ML estimates (not calculations).

Crystal, Symmetry, Functional, Shear modulus μ [GPa]
CsAg2CdAlS4, #13, ML-r2SCAN+rVV10, 10.6
tantalum phosphide (Ta3P4), #220, ML-DFT-r2SCAN, 81
Sc6Zn6Sn2Ir2Au5, P4/nmm, ML-r2SCAN+rVV10, 42.7
Hf2CdAgPSe10, #2, ML-DFT-r2SCAN, 10.4
Li4Bi4SI8O3, P3m1, ML-DFT-r2SCAN, 9.9
MnFeGeO4, #62, ML-r2SCAN+U+rVV10, 45.7
lithium iridium tin germanide (LiIr2Sn2Ge2), #64, ML-DFT-r2SCAN, 60
Y-Sc-Ru-Rh compound Y2Sc4RuRh3, #194, ML-DFT-r2SCAN, 29.0
strontium iron oxide (SrFeO4), #62, ML-r2SCAN+rVV10, 22.1
TlNi3O6, C2/m, ML-r2SCAN+U, 47.6
yttrium selenide (YSe2), #2, ML-r2SCAN+rVV10, 23.2
Ca-Rh-Ag compound Ca6RhAg2, #189, ML-DFT-r2SCAN, 14.6
Pr2OCl3, C2/m, ML-r2SCAN+rVV10, 21.2
strontium calcium magnesium telluride (Sr6Ca2MgTe9), #65, ML-DFT-r2SCAN, 22.5
Zr-Sc-Co-Rh compound Zr5Sc8CoRh2, #166, ML-DFT-r2SCAN, 35.0
Sr-Mg-Pt-Ag compound Sr2MgPt4Ag3, #115, ML-DFT-r2SCAN, 29.1